| formula | theory | predicted band gap of the first layer [eV] |
|---|---|---|
| junction between In0.25Al0.1875Ga0.5625As and InP0.25As0.75 on a (110) InAs substrate | ML-HSE06 with spin–orbit coupling | 0.354 |
| junction between Al0.75In0.25As and Al0.375Ga0.625As0.875Sb0.125 on a (001) AlP0.5625Sb0.4375 substrate | ML-HSE06 with spin–orbit coupling | 1.93 |
| junction between Mg0.1875Cd0.125Zn0.6875O and Al0.8125In0.1875N on a (10−10) GaN substrate | ML-HSE06 with spin–orbit coupling | 2.56 |
| junction between Si0.875Ge0.0625Sn0.0625 and Ge0.75Si0.25 on a (001) Si substrate | ML-HSE06 with spin–orbit coupling | 0.80 |